Machine-learning estimates, not calculations

We ran surrogate r²SCAN+rVV10 on C2/m Hf2Te(001) on Fm-3m Na2Te(110) (remark: this method failed a lab check: work of separation) and found that its work of separation per unit area is 0.47 J/m2.
When the silver(001)/hafnium oxide (−111) (baddeleyite structure) interface is calculated with surrogate r²SCAN+rVV10 (remark: this method failed a lab check: a work of adhesion's change between two substrates), the interface separation energy is 0.82 J/m2.
We ran surrogate r²SCAN+rVV10 on the lead(001)/Sn-terminated calcium stannate (010) (orthorhombic perovskite structure) interface (remark: this method failed a lab check: a work of adhesion's change between two substrates) and found that its interface separation energy is 0.83 J/m2.
We ran surrogate r²SCAN+rVV10 on magnesium antimonide (10-11) (P-3m1) with a magnesium iodide (0001) (P-3m1) overlayer and found that its work of separation per unit area is 0.21 J/m2.